{"formula": "monoclinic V₅K₃Ge₂S₁₄", "sg": "Pm, No. 6", "xc": "ML-HSE06", "high-frequency dielectric constant ε_∞": 5.85}
{"formula": "MnMg5P", "sg": "C2/c", "xc": "ML-r2SCAN", "bulk modulus B_0 [GPa]": 47.2}